ML-DFT (r2SCAN) predicts that Y2Ir4GaAs3 [P-4m2, tetragonal] has a −Re(ε)/Im(ε) at a wavelength of 633 nm of 0.00.

ML-DFT (r2SCAN) predicts that Hf4Zn2Al5 [P2/m] has a −Re(ε)/Im(ε) at a wavelength of 633 nm of 0.01.

ML-DFT (r2SCAN) gives LaAg3In2 [Cmmm, orthorhombic] a −Re(ε)/Im(ε) at a wavelength of 633 nm of 0.40.

ML-DFT (r2SCAN) gives Hf2AuZn [P4/mmm, tetragonal] a −Re(ε)/Im(ε) at a wavelength of 633 nm of 0.28.